HoGaTeO6 (P-31c, trigonal)
functional: ML-r2SCAN+U
constant-volume specific heat capacity at 298 K: 0.361 J/(g K)